Machine-learning estimates:

ML-r2SCAN, averaged at 300 K, over all directions predicts that SrTbB6HO12 in C2 has an average effective mass of holes of 7.2 mₑ.
ML-r2SCAN gives La at infinite dilution in Nb (niobium metal) a solution enthalpy referenced to the pure solute element of 2.02 eV.
ML-r2SCAN+rVV10 with HSE06 band edges gives a trigonal Sc2C(0001)/cubic ZnSe(110) Schottky contact (remark: this method failed a lab check) an electron Schottky barrier of 0.21 eV.
ML-r2SCAN+rVV10 predicts that the fluorite CaF2(110)/hexagonal MoTe2(0001) interface (remark: this method failed a lab check) has a work of separation of 0.29 J m⁻².
ML-r2SCAN with HSE06's shift gives amorphous B45P29Ca26 oxide (remark: a learned potential made the glass; this method failed a lab check) a predicted Tauc gap of 7.38 eV.
ML-r2SCAN predicts that WReCoB2 in Imm2 has a G-modulus of 208 GPa.
ML-r2SCAN+rVV10 with HSE06 band edges predicts that SnSe(010) (Cmcm) on a trigonal BaZnO2(10-10) substrate has a valence band offset (film relative to the substrate) of 2.41 eV.
an ML model of a dielectric-dependent hybrid+SOC gives the β-Al1.5In0.25Ga0.25O3/β-AlxIn1−xGaO3 (x = 0.5) interface, strained to β-AlIn0.25Ga0.75O3 (−201) (remark: this method failed a lab check) a valence band offset (first layer relative to the second layer) of -0.62 eV.
ML-HSE06 on a learned potential's paths predicts that F hopping between interstitial positions in Fr2AgInF6 in Fm-3m (ion charge: 2, path: the easiest) has a diffusion barrier of 0.26 eV.
ML-r2SCAN predicts that Si and Zr on each other's sites in ZrSiTe in I4/m (charge: 0) has an E_f (close antisite pair) of 3.96 eV.
ML-r2SCAN predicts that Ca3Ce2UN6 in C2/m has a bulk modulus of 125 GPa.
ML-HSE06 predicts that Nd2B8O15 in P2/c (remark: 4f levels left out) has a predicted VBM–CBM gap of 7.32 eV.
ML-r2SCAN+rVV10 gives the rutile CoF2(110)/tetragonal Co2B(101) interface (remark: this method failed a lab check) a work of separation of 1.42 J m⁻².
ML-r2SCAN predicts that NaCaSb in P4/nmm has an electronic contribution to the dielectric constant from r2SCAN of 7.22.
ML-r2SCAN gives amorphous Fe30B22Co30Ta18 (remark: a learned potential made the glass; the modulus is about 15% above a fully relaxed glass's) a Young's modulus of 190 GPa.
ML-r2SCAN gives a Zr3In/a-ZrO2 stack (remark: a learned potential made the glass) an ideal work of separation with unrelaxed surfaces of 3.43 J m⁻².
ML-HSE06 gives non-crystalline Al0.88Sc0.12O1.27N0.16 (remark: a learned potential made the glass) a predicted electronic gap counting tail states of 4.51 eV.
ML-r2SCAN and HSE06 gives Zr3TiMo8O32 in C2 an electronic part of the relative permittivity (εel) of 3.97.
ML-r2SCAN with HSE06 band edges gives In2AsP(110) covered by Rh3Te2 (remark: this method failed a lab check) an electron Schottky barrier of 0.04 eV.
ML-HSE06 gives Ga(OH)3 in P6_3/m an electronic part of the relative permittivity (εel) of 2.65.
ML-r2SCAN predicts that Re in Ni at 500 K has an intergranular segregation free energy of -0.15 eV.
ML-r2SCAN gives Ce2Nb2Si2N in C2/m a ΔEf of -0.93 eV/atom.
ML-r2SCAN with HSE06 band edges gives F-site S (S_F) in NaAuF4 (sodium tetrafluoroaurate(III)) in C2/c (under the most favorable growth conditions for the defect) (remark: further charges may be stable) a formation energy ΔEf with the Fermi level at the center of the bandgap of 5.40 eV.
ML-r2SCAN+rVV10 with HSE06 band edges gives Pca21 CoAsS(100) on I41/amd ZrSiO4(110) a valence band offset (film relative to the substrate) of 3.20 eV.